the orthorhombic perovskite-structured LaInO3(001)–Hf(0001) interface was studied in ML-r²SCAN+rVV10 (remark: this method failed a lab check), where its work of separation equals 3.69 J/m².
Within ML-r²SCAN+rVV10, Os(0001) on Al-ended Ta2AlC(0001) (211 MAX structure) (remark: this method failed a lab check) is found to have a work of separation of 4.91 J/m².
the Ti-terminated orthorhombic perovskite-structured CaTiO3(010)–Al(111) interface was studied in ML-r²SCAN+rVV10 (remark: this method failed a lab check), where its work of separation equals 1.29 J/m².
the Al-terminated 211 MAX-structured Ti2AlN(0001)–Sb(0001) interface was studied in ML-r²SCAN+rVV10 (remark: this method failed a lab check), where its work of separation equals 0.83 J/m².
the Pt-terminated delafossite-structured PtCoO2(0001)–Cd(0001) interface was studied in ML-r²SCAN+rVV10 (remark: this method failed a lab check), where its work of separation equals 3.61 J/m².
Within ML-r²SCAN+rVV10, the scheelite-structured LiYF4(101)–CuAu(101) interface (remark: this method failed a lab check) is found to have a work of separation of 0.42 J/m².
Within ML-r²SCAN+rVV10, the CuAl2-structured Ta2Si(101)–Ag(001) interface (remark: this method failed a lab check) is found to have a work of separation of 2.68 J/m².
the Sr-terminated orthorhombic perovskite-structured SrSnO3(010)–Ag(001) interface was studied in ML-r²SCAN+rVV10 (remark: this method failed a lab check), where its work of separation equals 0.70 J/m².
Within ML-r²SCAN+rVV10, the Pt-terminated delafossite-structured PtCoO2(0001)–Ba(110) interface (remark: this method failed a lab check) is found to have a work of separation of 3.57 J/m².
the Ti-terminated 211 MAX-structured Ti2GaC(0001)–Au(001) interface was studied in ML-r²SCAN+rVV10 (remark: this method failed a lab check), where its work of separation equals 4.45 J/m².
the rock salt-structured TiC(001)–Ir(001) interface was studied in ML-r²SCAN+rVV10 (remark: this method failed a lab check), where its work of separation equals 4.06 J/m².
the Sc-terminated aluminium diboride-structured ScB2(0001)–Ba(110) interface was studied in ML-r²SCAN+rVV10 (remark: this method failed a lab check), where its work of separation equals 1.33 J/m².
In(101) on V2C(110) (ζ-Fe2N structure) was studied in ML-r²SCAN+rVV10 (remark: this method failed a lab check), where its work of separation equals 2.76 J/m².
Pd(001) on C(001) (diamond structure) was studied in ML-r²SCAN+rVV10 (remark: this method failed a lab check), where its work of separation equals 3.62 J/m².
the X1 oxyorthosilicate-structured La2SiO5(100)–In(101) interface was studied in ML-r²SCAN+rVV10 (remark: this method failed a lab check), where its work of separation equals 0.76 J/m².
Within ML-r²SCAN+rVV10, the rock salt-structured TaC(001)–Pd(111) interface (remark: this method failed a lab check) is found to have a work of separation of 3.34 J/m².